| Formula | Theory | Remark | E-modulus [GPa] |
|---|---|---|---|
| amorphous Zn55Sr25W15In5 oxide | ML-r2SCAN+rVV10 | a learned potential made the glass | 67 |
| SiO2–Al2O3–SrO glass (89.9 mol% SiO2, 5.8 mol% Al2O3, 4.2 mol% SrO) | ML-r2SCAN+rVV10 | a learned potential made the glass | 69 |
| Ge32Te44Se24 glass (at.%) | ML-r2SCAN+rVV10 | a learned potential made the glass | 19.8 |
| amorphous Sc23Se58S19 | ML-r2SCAN+rVV10 | a learned potential made the glass | 28.3 |